ML estimates:

Calculations on LiPb2PaS5 (C2221) with ML-r2SCAN+rVV10 yield an estimated band gap Eg of 1.43 eV.

Calculations on rubidium perchlorate (RbClO4) (P2_1/m, monoclinic) with ML-r2SCAN meta-GGA yield an estimated band gap Eg of 6.65 eV.

With ML-r2SCAN meta-GGA, we obtain for Ta2Pd9Sn (P4/mmm, tetragonal) an estimated band gap Eg of 0.00 eV.

With ML-r2SCAN meta-GGA, we obtain for ScSe3 (Pmmm, orthorhombic) an estimated band gap Eg of 0.00 eV.